ML estimates for known or invented materials (not calculations).

crystal & space group & case & functional & IP [eV] \\
\hline
orthorhombic Li$_2$HgTiO$_4$ & Fmm2 & (310) surface plane & ML-r2SCAN+rVV10 & 6.07 \\
MgCoGeO4 & Imma & (001) surface & ML-r2SCAN+rVV10 & 5.96 \\
Cs2NaSb & R3m & (10-11) surface & ML-r2SCAN+rVV10 & 1.95 \\
trigonal BaMgO$_2$ & P3$_1$21 & (0001) surface plane & ML-r²SCAN & 3.66 \\
VSb3O7 & P-1 & (-111) surface & ML-r2SCAN+rVV10 & 6.19 \\
trigonal Sr$_2$SeI$_2$ & P$\bar{3}$m1 & (0001) surface plane & ML-r²SCAN & 6.81 \\
MgZn2As2 & Pnma & (102) surface & ML-r²SCAN & 4.34 \\
monoclinic Cu$_2$CoSiO$_5$ & C2/c & (111) surface plane & ML-r2SCAN+U & 6.00 \\
monoclinic CrNbO$_5$ & P2$_1$/m & (10$\bar{2}$) surface plane & ML-r²SCAN & 7.16 \\
tetragonal Mg$_2$SeS & I$\bar{4}$2d & (102) surface plane & ML-r2SCAN+rVV10 & 6.46 \\
orthorhombic YCaAsSe & Pmmn & (211) surface plane & ML-r2SCAN+rVV10 & 4.24 \\
monoclinic KCaSe$_2$ & C2/m & (110) surface plane & ML-r2SCAN+rVV10 & 3.91 \\